Machine-learning estimates, not calculations

{"formula": "bulk 2H-WSe2", "case": "Cl_Se substitution beside C at a Se site", "xc": "estimated HSE06", "remark": "shallow levels aren't counted", "ε(0/-1) measured down from the conduction band edge [eV]": 0.69}
{"formula": "SiC", "sg": "P63mc", "case": "substitutional Ca on the Si sublattice diffusing with a Si vacancy in the +2 charge state, 4H", "xc": "surrogate HSE06", "migration barrier [eV]": 5.32}
{"formula": "In2O3", "sg": "Ia-3", "case": "C interstitial, q = +4, bixbyite", "xc": "surrogate HSE06", "migration barrier [eV]": 1.81}
{"formula": "InGaZnO4", "sg": "P2/m", "case": "B_In-Li_Zn pair, an ordered alloy", "xc": "surrogate HSE06", "binding energy (positive if they attract) (Fermi level at mid-gap) [eV]": 0.16}
{"formula": "monoclinic HfO2", "case": "Co at an interstitial site immediately neighbouring one C atom in place of a host O atom", "xc": "surrogate HSE06", "remark": "shallow levels aren't counted", "ε(+1/0) measured down from the conduction band edge [eV]": 2.84}
{"formula": "rock-salt MgO", "case": "S substituting for O as a nearest neighbour of a single Lu atom replacing Mg", "xc": "surrogate HSE06", "binding energy (attraction positive) for Lu_Mg(+1) + S_O(+2) → Lu_Mg–S_O(+3) [eV]": -0.83}
{"formula": "2H-MoS2", "sg": "P63/mmc", "case": "Ag at a Mo site beside an Ag_Mo substitution", "xc": "ML-estimated HSE06", "remark": "shallow levels aren't counted", "charge transition level (0/-1) below the conduction band minimum [eV]": 1.1}
{"formula": "ZnTe", "case": "P_int with charge -1, zinc-blende", "xc": "estimated HSE06", "energy barrier for diffusion (excluding formation) [eV]": 0.66}
{"formula": "wurtzite ZnO", "case": "Mn-on-Zn substitution adjacent to interstitial H", "xc": "ML-predicted HSE06", "binding energy (positive if they attract) (Mn_Zn(+1) + H_i(+1) → Mn_Zn–H_i(+2)) [eV]": -0.37}
{"formula": "A-type La2O3", "case": "C_O-Sb_La complex", "xc": "ML-predicted HSE06", "binding energy (positive if they attract) (C_O(-1) + Sb_La(0) → C_O–Sb_La(-1)) [eV]": 1.48}
{"formula": "w-AlN", "case": "Nb on Al's site next to Si on Al's site", "xc": "ML-predicted HSE06", "binding energy (attraction positive) for Nb_Al(0) + Si_Al(+1) → Nb_Al–Si_Al(+1) [eV]": 0.19}
{"formula": "rhombohedral LaAlO3", "case": "Si on La's site next to interstitial Cl", "xc": "estimated HSE06", "neutral-state association energy [eV]": 3.09}
{"formula": "zinc-blende SiGe", "sg": "F-43m", "case": "B_Si-Bi_Ge pair, an ordered alloy", "xc": "surrogate HSE06", "charge-conserving binding energy for B_Si(-1) + Bi_Ge(+1) → B_Si–Bi_Ge(0) [eV]": 0.56}
{"formula": "bixbyite Y2O3", "case": "complex of indium at an yttrium site and magnesium in place of one yttrium atom", "xc": "ML-predicted HSE06", "remark": "shallow levels aren't counted", "ε(-1/-3) referenced to the valence band edge [eV]": 5.46}
{"formula": "zinc-blende InP", "case": "B_In substitutional defect adjacent to an interstitial N atom", "xc": "ML-predicted HSE06", "remark": "shallow levels aren't counted", "ε(+1/0) referenced to the valence band edge [eV]": 0.57}
{"formula": "c-BN", "case": "extra, interstitial fluorine atom beside carbon at a nitrogen site", "xc": "ML-HSE06", "remark": "shallow levels aren't counted", "thermodynamic charge transition level (0/-2) from the valence band [eV]": 3.05}
{"formula": "ceria (CeO2)", "sg": "Fm-3m", "case": "Si occupying one O site as a nearest neighbour of a single La atom replacing Ce", "xc": "estimated HSE06", "complex binding energy for total charge -1 [eV]": 0.51}
{"formula": "zircon-type HfSiO4", "case": "complex of sulfur at an oxygen site and the oxygen vacancy", "xc": "surrogate HSE06", "association energy for S_O(0) + v_O(-2) → S_O–v_O(-2) [eV]": 0.93}
{"formula": "diamond cubic Si", "case": "Te_Si-Na_i complex", "xc": "ML-HSE06", "defect-pair binding energy for Te_Si(0) + Na_i(+1) → Te_Si–Na_i(+1) [eV]": 0.41}
{"formula": "anatase (TiO2)", "case": "complex of a V_O vacancy and an extra, interstitial Ni atom", "xc": "surrogate HSE06", "equilibrium binding energy at the conduction band's bottom [eV]": 0.36}
{"formula": "SnO", "sg": "P4/nmm", "case": "interstitial N diffusion, tetragonal, charge +1", "xc": "ML-predicted r2SCAN", "migration barrier [eV]": 1.32}
{"formula": "Si2N2O", "sg": "Cmc21", "case": "nearest-neighbour pair of a single Y atom replacing Si and one Na atom in an interstitial position", "xc": "estimated HSE06", "energy lowering upon pairing, Y_Si(-1) + Na_i(-1) → Y_Si–Na_i(-2) [eV]": 0.1}
{"formula": "GaSb", "sg": "F-43m", "case": "Hf migration by the vacancy mechanism, zinc-blende, on Ga's site, paired with a vacancy of Ga, charge 0", "xc": "estimated r2SCAN", "migration barrier [eV]": 1.83}
{"formula": "diamond (C)", "case": "Zr on C's site next to interstitial C", "xc": "ML-HSE06", "remark": "shallow levels aren't counted", "energy of the +2/+1 transition below the conduction band bottom [eV]": 4.19}
{"formula": "zinc-blende GaAs", "case": "F_As-V_Ga complex", "xc": "surrogate HSE06", "remark": "shallow levels aren't counted", "ε(+1/0) referenced to the valence band edge [eV]": 0.11}
{"formula": "fluorite CaF2", "case": "S_F-Zn_Ca complex", "xc": "ML-HSE06", "binding energy for S_F(-1) + Zn_Ca(0) → S_F–Zn_Ca(-1) [eV]": 1.52}
{"formula": "β-Si3N4", "case": "nearest-neighbor pair of a tin atom occupying a silicon site and a gallium atom occupying a nitrogen site", "xc": "surrogate HSE06", "fixed-charge binding energy for Ga_N(0) + Sn_Si(-2) → Ga_N–Sn_Si(-2) [eV]": 1.45}
{"formula": "wurtzite GaN", "case": "Co_i-O_i pair", "xc": "ML-predicted HSE06", "remark": "shallow levels aren't counted", "(+3/+2) level measured from the valence band maximum [eV]": 0.1}
{"formula": "bcc W", "case": "C_W bound to a nearest-neighbour W vacancy", "xc": "ML-estimated r2SCAN", "diffusion barrier [eV]": 1.85}
{"formula": "alpha-Al2O3", "case": "Cr interstitial in the first coordination shell of Ta on the Al sublattice", "xc": "ML-HSE06", "remark": "shallow levels aren't counted", "ε(+5/+4) − E_V [eV]": 0.97}
{"formula": "Hf0.5Zr0.5O2 in hafnia's polar orthorhombic form, with Hf and Zr in alternate (001) planes", "case": "F_O-Na_Hf complex", "xc": "estimated HSE06", "fixed-charge binding energy (q = +1) [eV]": 0.7}
{"formula": "β-Ga2O3", "case": "Sc_Ga-Cu_i pair", "xc": "ML-HSE06", "remark": "shallow levels aren't counted", "+2/+1 transition level relative to the CBM (downward) [eV]": 2.32}